Please note that all values here are machine-learned estimates of the indicated method's results, not actual calculations or measurements. Some random noise has been added.

The entry for a film of Fe(110) on Co2Si-structured Ni2Si(210) with 8.1e14 atoms/cm² of H at the interface (remark: not checked against measurements) records the surrogate r²SCAN relaxed interfacial work of separation as about 2.9 J m-2.
The surrogate r²SCAN value of the work of separation for a film of Au(001) on rutile-structured SnO2(100) with F at 0.45 monolayer coverage at the interface (remark: not checked against measurements) is 1.2 J m-2.
Going by surrogate HSE06, the binding energy (energy released on pairing) for neutral pair from neutral constituents for a titanium interstitial adjacent to a gold dopant on a beryllium site in bromellite (BeO) should be 7.1 eV.
We report the surrogate r²SCAN segregation energy for ZrNi2Ga on Ge(110) with a substitutional Ga atom at the interface (remark: an idealized interface) as -0.6 eV.
For a system consisting of the Cr(110)/FeB-structured TiB(210) junction incorporating Al at a coverage of 0.83 ML (remark: not checked against measurements), the surrogate r²SCAN relaxed separation work (lower of the values for leaving the impurity on the film or on the substrate) is about 3.51 J m-2.
The surrogate r²SCAN segregation energy (dopant energy at the best interface site minus that inside the semiconductor) for the Sc interstitial at an interface site in the TaB2/Si(111) stack (remark: an idealized interface) is -2.4 eV.
The entry for an interstitial Hf atom at the interface of Sc0.6La0.4O1.5 on Si(001) (remark: an idealized interface; a learned potential made the glass) records the surrogate r²SCAN dopant segregation energy as about -5.6 eV.
With exchange and correlation described by surrogate HSE06, the binding energy (positive if they attract) (between neutral defects) for F on O's site next to interstitial Cl in rutile TiO2 (P42/mnm) is 2.5 eV.
Note on the H interstitial at the plane of contact between Pt and Si(111) (remark: an idealized interface): interface segregation energy with surrogate r²SCAN is about -1.3 eV.
The surrogate HSE06 prediction for the binding energy of the complex (energy cost of separating the pair) for neutral pair from neutral constituents of the Si_B-Ti_B associate in cubic BAs (F-43m) is 0.7 eV.
Surrogate r²SCAN segregation energy (dopant energy at the best interface site minus that inside the semiconductor) for one Ta atom in an interstitial position at the junction of Sc0.6La0.4O1.5 and Si(001) (remark: an idealized interface; a learned potential made the glass): -3.2 eV.
For a system consisting of the In(101)/paratellurite-structured TeO2(101) junction incorporating Si at a coverage of 1.22 ML (remark: not checked against measurements), the surrogate r²SCAN relaxed work of separation (cost per unit area of detaching the film, with the impurity on the more favourable face) is about 0.84 J m-2.
Going by surrogate HSE06, the pair binding energy (energy cost of separating the pair) for neutral defects for substitutional cobalt on the germanium site adjacent to an interstitial niobium atom in zinc-blende SiGe (F$\bar{4}$3m, #216, ordered alloy) should be 2.4 eV.
System: an interstitial Ag atom attached to a vacant site bordered by one B in substitutional positions in α-Ge; functional: surrogate HSE06; trap binding energy (last interstitial only, all species neutral, positive if trapped): 4.0 eV.
